Predictions of a model fitted to DFT for real and hypothetical materials (not first-principles results)

| crystal | space group | method | imaginary dielectric function ε2(633 nm) |
|---|---|---|---|
| lanthanum magnesium nickel germanide La₂MgNi₄Ge₃ | P4̄m2 | ML-r2SCAN | 15 |